Learned estimates of DFT results for possibly hypothetical materials (not simulated directly):

When DyMo6Se8 in R-3 is calculated with ML-r²SCAN, the lowest plasmon is 21.0 eV.

We ran ML-r²SCAN on Y3NiRu2 in P4/mmm and found that its lowest plasmon is 11.8 eV.